## amorphous SiO2/HfO2 with an oxide layer of 75% U and 25% La
ML-r2SCAN results
remark: a learned potential made the glass; this method failed a lab check; the HfO2 is largely crystalline
Vt shift: -0.266 V

## CdAg4P12 [P2_1/c, monoclinic]
ML-r2SCAN results
estimated bandgap energy: 0.95 eV

## Ga in Cu at 450 K
ML-r2SCAN results
Gibbs energy of GB segregation: -0.23 eV

## KReO2F4 [P-421m]
ML-r2SCAN results
high-frequency dielectric constant: 2.36

## Si1−xGex (x = 0.15625)/Si1−xGex (x = 0.46875) (substrate: Si(110))
ML-HSE06 with spin–orbit coupling results
remark: this method failed a lab check
conduction band offset of the second layer with respect to the first layer: 0.07 eV

## GaZnPtCo [F-43m, cubic], (111) slab
ML-r2SCAN results
specific surface energy: 1.60 J/m2

## aluminum arsenide (AlAs) [P6_3mc, hexagonal], point defect As_i
ML-HSE06 results
remark: further charges may be stable
(1+/0) thermodynamic transition level above the valence band edge: 0.79 eV

## NiMg2O3 [P2_1/m, monoclinic], point defect O_i
ML-r²SCAN with HSE06 band edges results
remark: further charges may be stable
(1+/0) thermodynamic transition level above the valence band edge: 0.62 eV